Learned estimates of DFT results for materials that may not exist.

| Formula | Space group | System | Functional | Remark | Result |
|---|---|---|---|---|---|
| GaAs0.8125P0.1875/Al0.25Ga0.75As interface (substrate: GaAs(001)) | - | - | ML-HSE06 + SOC | this method failed a lab check | ΔEv (GaAs0.8125P0.1875 relative to Al0.25Ga0.75As) 0.09 eV |
| P63/mmc Mg(0001) on Pnma MoO3(100) | - | - | ML-r²SCAN+rVV10 with HSE06 band edges | this method failed a lab check | φBn 0.12 eV |
| K5 Np1 O12 Si1 Te2(111) slab | P-1 | - | ML-r2SCAN | - | surface energy γ 0.39 J/m2 |
| Mg1 Se1 Te1 Zn1 | C2/c | vacancy on the Te sublattice (V_Te), under the most favorable growth conditions for the defect | ML-r²SCAN with HSE06 band edges | further charges may be stable | formation energy ΔEf with the Fermi level at the center of the bandgap 2.52 eV |
| Hg0.125Mg0.5625Cd0.3125Se0.4375S0.5625/MgS0.4375Te0.5625 interface (substrate: ZnTe(001)) | - | - | ML-HSE06 + SOC | this method failed a lab check | ΔEv (Hg0.125Mg0.5625Cd0.3125Se0.4375S0.5625 relative to MgS0.4375Te0.5625) -0.56 eV |
| hexagonal Mo2GaC(0001) contact to perovskite gadolinium orthogallate (100) | - | - | ML-r²SCAN+rVV10 with HSE06 band edges | this method failed a lab check; 4f levels left out | φBn 2.02 eV |
| O7 Sc2 Si2 | C2/m | interstitial H atom (H_i), under the most favorable growth conditions for the defect | ML-r²SCAN with HSE06 band edges | further charges may be stable | formation energy ΔEf with the Fermi level at the center of the bandgap 1.03 eV |
| α-Pt2Si(101) contact to rhombohedral gallium fluoride (01-12) | - | - | ML-r²SCAN+rVV10 with HSE06 band edges | this method failed a lab check | φBn 0.87 eV |
| Ni2 Pt2 Sr1 Y1(011) slab | Imm2 | - | ML-RPBE | - | DFT-RPBE CO adsorption energy -2.26 eV |
| a-Ca71Mg29 | - | - | ML-r2SCAN | a learned potential made the glass | ρ 2.05 g/cm^3 |
| amorphous Al63Si37 oxide | - | - | ML-HSE06 | a learned potential made the glass | predicted Eg including tail states 5.58 eV |
| titanium(0001) contact to 1L zirconium diselenide | - | - | ML-r²SCAN+rVV10 | - | unrelaxed work of separation W_sep 2.65 J/m2 |
| Ba3 Ir4 O48 S12 Sr1 | R3c | - | ML-r2SCAN | - | ion-clamped dielectric constant 3.22 |
| cubic potassium hexachloropalladate(IV) (110)/rhombohedral boron(10-11) | - | - | ML-r²SCAN+rVV10 with HSE06 band edges | - | ΔEv (K2PdCl6 relative to B) -1.54 eV |
| Cd2 In2 Se5 | P2_1 | In vacancy diffusion, ion charge: 2, path: the easiest | ML-HSE06 on a learned potential's paths | - | E_mig 1.14 eV |
| B4 Mo4 Si1 | P-4m2 | - | ML-LDA | - | formation enthalpy -0.50 eV per atom |
| HfNb4Mo | P4/mmm | - | ML-r2SCAN | - | shear modulus μ 40.1 GPa |
| nickel monophosphide/Cd2SeTe(001) stack | - | - | ML-r²SCAN with HSE06 band edges | this method failed a lab check | φBn 0.17 eV |
| silver(110) contact to 1L WSi2N4 | - | - | ML-r²SCAN+rVV10 with HSE06 band edges | this method failed a lab check | φBn 0.50 eV |
| β-Al1.5In0.5O3/β-AlIn0.5Ga0.5O3 interface (substrate: β-AlIn0.25Ga0.75O3(001)) | - | - | an ML model of a dielectric-dependent hybrid + SOC | this method failed a lab check | ΔEv (β-Al1.5In0.5O3 relative to β-AlIn0.5Ga0.5O3) -0.30 eV |
| non-crystalline Ga52Ge9Se30S9 | - | - | ML-r2SCAN | a learned potential made the glass | static dielectric constant ε0 15.8 |
| Bi2 Br6 I1 In1 Pb4 Se5 | C2/m | - | ML-r2SCAN | - | ion-clamped dielectric constant (r²SCAN) 7.31 |
| Bi1 Ga1 Ni2 Ti2 | I-42d | - | ML-r2SCAN | - | predicted band gap 0.57 eV |
| non-crystalline Si0.76Zr0.16B0.08O1.68N0.187 | - | - | ML-r²SCAN with HSE06's shift | a learned potential made the glass; this method failed a lab check | predicted Tauc optical gap 5.16 eV |